| Formula | Space group | Case | Method | Remark | Result |
|---|---|---|---|---|---|
| CdAg2GeSe4 | I-42m | Li_Cd | ML-r2SCAN+rVV10 with HSE06 band edges | further charges may be stable | (0/-) acceptor level above the valence band 0.1 eV |
| SrNiRhCu | R3m | - | ML-r2SCAN | - | free-carrier plasma frequency 3.3 eV |
| largely disordered Be on amorphous ZrO2, interfacial oxygen 7 nm⁻² | - | - | ML-r2SCAN | a learned potential made the glass | rigid work of separation 3.4 J m⁻² |
| NaRb2SbCl6 | P1 | (102) facet | ML-r2SCAN+rVV10 | - | ionisation energy 6.1 eV |
| MgBe3TiB3P3O18 | P-6c2 | - | ML-r2SCAN, quasi-harmonic to first order | - | r²SCAN orientation-averaged coefficient of linear thermal expansion at 300 K 1 ppm/°C |
| a-Zr47Se27Te26 | - | - | ML-r2SCAN+rVV10 | a learned potential made the glass | ΔE_f -0.9 eV/atom |
| LaLiBr4 | I41/a | - | ML-r2SCAN and HSE06 | - | optical dielectric constant 3.5 |
| Cs2SnO3 (cesium stannate) | Cmcm | (131) facet | ML-r2SCAN | - | surface energy 0.4 J m⁻² |
| V(110)/BiOF(001) interface | - | - | ML-r2SCAN+rVV10 | this method failed a lab check | work of separation 1.9 J m⁻² |
| CaSb2O6 (calcium metaantimonate) | P-31m | Sb_Ca + Ca_Sb antisite pair, charge: 0 | ML-r2SCAN | - | energy cost of swapping two nearby atoms 6.5 eV |
| amorphous Si14Ge10Se62Te14 | - | - | ML-r2SCAN+rVV10 | a learned potential made the glass | material density 4.0 g cm⁻³ |
| Li8ThSe6 | R-3 | neutral Se vacancy, Se-rich | ML-r2SCAN+rVV10 | - | formation enthalpy 5.0 eV |
| crystalline NiRu on amorphous SiO2 | - | - | ML-r2SCAN | a learned potential made the glass; this method failed a lab check | gate electrode EWF 4.6 eV |
| C2/m CuAl(11-2) on R3m InGaZnO4(11-20) | - | - | ML-r2SCAN+rVV10 with HSE06 band edges | this method failed a lab check | Schottky barrier height for electrons -0.1 eV |
| Au(110)/monolayer GeSe | - | - | ML-r2SCAN+rVV10 | - | unrelaxed W_sep 1.1 J m⁻² |
| Cs2OHBr | P21/m | - | ML-r2SCAN+rVV10 | - | CBM effective mass 0.4 m_0 |